However they are worded, all statements below give machine-learned estimates of the named method's results, not calculations or measurements. Some random noise has been added.

The surrogate HSE06 number for the pair stabilization energy (energy saved by combining two neutral defects into a neutral complex) of P occupying one O site and substitutional Cd on the Sc site side by side in Sc2O3 (Ia-3) is 1.3 eV.
When SiGe (F-43m) with a single Ag atom replacing Si sitting right next to a single F interstitial is treated with surrogate HSE06, the neutral complex binding energy is 0.78 eV.
This section concerns Bi at a site normally held by Ge at the interface between Ca5Ge3 and Ge(001) (remark: an idealized interface), whose interface segregation energy (lowest-energy interface site minus semiconductor bulk site) in surrogate r2SCAN is about -1.3 eV.
Property: segregation energy (dopant energy at the best interface site minus that inside the semiconductor); system: S at an interstitial site placed at the ScIr-on-Si(110) interface (remark: an idealized interface); surrogate r2SCAN value: -3.4 eV.
In this work, the pair dissociation energy (energy needed to split the neutral pair into isolated neutral defects) for the nearest-neighbour configuration of one Fe atom adsorbed on the sheet and P on the S sublattice in monolayer WS2 at the surrogate HSE06 level is 2.8 eV.
Our surrogate HSE06 estimate of the pair binding energy (neutral charge states, negative if unbound) for the vanadium-on-Ge substitution with Y occupying one Si site as its nearest neighbour in SiGe (F-43m) is 2.9 eV.
Checked the surrogate r2SCAN relaxed interfacial work of separation for Ni(111) on corundum-type Ga2O3(0001) with 6.2e14 atoms/cm² of B trapped beneath the film (remark: not checked against measurements) and got 3.38 J/m².
The predicted defect-pair binding energy (all species neutral, positive for attraction) for substitutional Pd on the W site directly beside one Re atom in place of a host W atom in monolayer WSe2, using surrogate HSE06, is 1.3 eV.
We report the surrogate HSE06 neutral-pair binding energy for the Si-on-Ge substitution and a substitutional Y atom in adjacent positions in the germanium lattice as about 0.1 eV.
With exchange and correlation described by surrogate r2SCAN, the segregation energy (dopant energy at the best interface site minus that inside the semiconductor) for N at an interstitial site at the boundary between Ge(111) and a film of Ni3Si (remark: an idealized interface) is about -1.5 eV.
Based on surrogate r2SCAN+rVV10, the separation energy per unit area (after relaxation, impurity kept on the side that minimizes the energy) for a layer of Cu(111) on a substrate of MoSi-ended A15-type Mo3Si(001) with 7.4e14 atoms/cm² of H sandwiched between them (remark: this method has passed no lab check, and failed one on pairs that react) is estimated at 2.42 J/m².
[surrogate HSE06] The binding energy (separated minus paired, all defects neutral) for the nearest-neighbour pair of Te at a site normally held by O and one Ca atom in place of a host La atom in La2O3 (P-3m1) is 0.35 eV.
The surrogate r2SCAN number for the relaxed separation energy per unit area of the Ru(0001)/α-cristobalite-type SiO2(101) junction incorporating 1.1e15 C atoms per square centimetre (remark: not checked against measurements) is 0.10 J/m2.
For Ge (Fd-3m) containing the Cl_i defect attached to the vacancy-dopant cluster Bi3V, we find the surrogate HSE06 trap binding energy (last interstitial only, all species neutral, positive if trapped) to be about 1.85 eV.
The short answer is that the surrogate r2SCAN interfacial work of separation (both surfaces relaxed, impurity retained by the one that binds it more strongly) for the Au(001)/C-ended WC(0001) (tungsten carbide structure) junction incorporating F at 0.82 monolayer coverage (remark: not checked against measurements) is 0.1 J/m2.
